# Surrogate-model predictions for known or invented materials

1. Hg$_2$CdSiO$_4$ (#31): ML-HSE06 birefringence 0.380
2. Sr$_3$Rh$_2$Zn$_9$ (#71): ML-r2SCAN reflectivity at 450 nm 54.8 %
3. Mg3Ni7As4 (C2/m): ML-r2SCAN root-mean-square Fermi velocity 3.04 ×10⁵ m/s
4. HfAu$_2$ (#15): ML-r2SCAN reflectivity at 550 nm 49.5 %